Machine-learning estimates, not calculations

Within ML-HSE06, scandium substituting for gallium beside chlorine on the nitrogen site in wurtzite GaN [P63mc] is found to have a binding energy (attraction positive) for Cl_N(0) + Sc_Ga(0) → Cl_N–Sc_Ga(0) of 0.26 eV.
Within ML-estimated HSE06, Ge on Si's site next to La on Si's site in 3C-SiC [F-43m] is found to have a binding energy (Fermi level at mid-gap) of -0.09 eV.
As on the La site paired with a La vacancy carrying total charge -1 in La2O3 [P-3m1] (hexagonal) was studied in ML-estimated r2SCAN, where its migration barrier equals 2.29 eV.
Substitutional Ta on the Al site and the Ga_Al substitutional defect on neighbouring sites in alpha-Al2O3 [R-3c] was studied in estimated HSE06, where its binding energy (positive if they attract) (Ga_Al(-2) + Ta_Al(-1) → Ga_Al–Ta_Al(-3)) equals 0.56 eV.
Niobium on the yttrium site paired with a copper interstitial in cubic Y2O3 [Ia-3] was studied in estimated HSE06 (remark: shallow levels aren't counted), where its E_C − ε(+1/-1) equals 0.86 eV.
Within ML-HSE06, the nearest-neighbour pair of N at a site normally held by O and one Ni atom in place of a host Si atom in Si2N2O [Cmc21] (remark: shallow levels aren't counted) is found to have a thermodynamic charge transition level (-2/-3) from the valence band of 4.05 eV.
A Ti_Zn substitution paired with a Li atom at an interstitial site in zinc-blende ZnS was studied in ML-HSE06, where its binding energy associated with Ti_Zn(+2) + Li_i(+1) → Ti_Zn–Li_i(+3) equals -0.84 eV.
C replacing a Hf atom paired with an extra, interstitial K atom in monoclinic HfO2 [P21/c] was studied in estimated HSE06 (remark: shallow levels aren't counted), where its +2/+1 thermodynamic level (from VBM) equals 0.59 eV.